Surrogate-model predictions

Crystal; Theory; Remark; Work per unit area to separate the interface into two free surfaces [J m⁻²]
Fm-3m TbTe(100) on Pmmn Cu3Al(021); ML-estimated r2SCAN+rVV10; -; 1.54
perovskite calcium stannate (001) on cubic sodium chloride (110); ML-estimated r2SCAN+rVV10; -; 0.94
cubic lanthanum tristannide (100) on α-MoB(001); ML-estimated r2SCAN+rVV10; -; 2.4
P42/mnm GeO2(101) on P4bm Ba2TiSi2O8(100); ML-estimated r2SCAN+rVV10; -; 1.12
fcc aluminum(111) on rhombohedral molybdenum diboride (10-11); ML-estimated r2SCAN+rVV10; -; 3.51
rock-salt lanthanum bismuthide (100) on trigonal dititanium oxide (0001); ML-estimated r2SCAN+rVV10; -; 2.1
cubic niobium carbide (100) on Chevrel-phase Mo3Te4(10-11); ML-estimated r2SCAN+rVV10; -; 0.97
hexagonal Ru7B3(10-10) on cubic hafnium dodecaboride (111); ML-estimated r2SCAN+rVV10; -; 5.38
CsCl-type YbIn(100) on bcc tungsten(100); ML-estimated r2SCAN+rVV10; -; 3.48
columbite magnesium niobate (100) on rhombohedral RbTmO2(0001); ML-estimated r2SCAN+rVV10; -; 0.83
cubic nickel monoaluminide (110) on bcc vanadium(110); ML-estimated r2SCAN+rVV10; -; 4.14
monoclinic Nb2Se(100) on rock-salt sodium iodide (100); ML-estimated r2SCAN+rVV10; this method failed a lab check: work of separation; 0.48
tetragonal magnesium silicon arsenide (101) on cubic sodium bromide (110); ML-estimated r2SCAN+rVV10; -; 0.43
cubic zinc gallate (110) on cubic strontium zirconate (110); ML-estimated r2SCAN+rVV10; -; 2.85
cubic BaNbO3(111) on δ-ZnCl2(010); ML-estimated r2SCAN+rVV10; this method failed a lab check: work of separation; 1.72
cubic PtSn2(110) on trigonal hafnium diselenide (0001); ML-estimated r2SCAN+rVV10; this method failed a lab check: work of separation; 0.37